Estimated by a model fitted to DFT

According to estimated r2SCAN+rVV10, a C2/m Ni3Sn4 (001)/Cmcm ScGe (001) stack has a separation work of 1.9 J/m2.
According to estimated r2SCAN+rVV10, Y (0001)/WO2 (100) (remark: this method has passed no lab check, and failed one on pairs that react) has an ideal work of separation (W_sep) of 2.8 J/m2.